Surrogate-model predictions (not calculations).

Within ML-DFT (r2SCAN), monoclinic Rh$_{2}$Ta$_{2}$Sr$_{5}$SO$_{12}$ (C2/c) is found to have a predicted band gap of 1.64 eV.

the Ba$_{3}$Ni/amorphous hafnium silicate interface was studied in ML-DFT (r2SCAN) (remark: a learned potential made the glass; this method failed a lab check), where its effective work function equals 3.61 eV.

the crystalline MgNb/amorphous zirconia interface was studied in ML-DFT (r2SCAN) (remark: a learned potential made the glass; this method failed a lab check), where its effective work function equals 3.52 eV.

Within ML-DFT (r2SCAN), monoclinic barium calcium hafnium nitride (Ba$_{2}$Ca$_{3}$Hf$_{2}$N$_{6}$) (C2/m) is found to have a bulk modulus of 80 GPa.

A (01-12)-oriented surface of trigonal SrRa$_{3}$Si$_{2}$O$_{8}$ (P-3m1) was studied in ML-DFT (r2SCAN), where its surface energy equals 0.76 J/m².

Zr2MnCu10Se10 (P-1) was studied in ML-hybrid DFT (HSE06), where its predicted band gap equals 1.13 eV.

Within ML-r2SCAN+rVV10, amorphous Sc76Hf24 oxide (remark: a learned potential made the glass) is found to have a formation energy of -3.77 eV/atom.

Si$_{0.42}$La$_{0.38}$Al$_{0.2}$O$_{1.71}$ glass was studied in ML-r2SCAN+rVV10 (remark: a learned potential made the glass), where its formation energy equals -3.38 eV/atom.

PbZr0.25Ti0.75O3/CaHfO3 on CaHfO3(001) was studied in an ML model of a dielectric-dependent hybrid with spin–orbit coupling (remark: this method failed a lab check), where its electron barrier from the first layer into the second equals 2.95 eV.

Within ML-DFT (r2SCAN), a dilute S solute in Pd (Fm-3m) is found to have a heat of solution from its element of 0.29 eV.

A (012)-oriented surface of monoclinic manganese palladium telluride (MnPdTe$_{3}$) (Pm) was studied in ML-r2SCAN+rVV10, where its work function equals 5.00 eV.

amorphous Nb44Na33Ge19Ta4 oxide was studied in ML-r2SCAN with HSE06's shift (remark: a learned potential made the glass; this method failed a lab check), where its predicted Tauc gap equals 4.45 eV.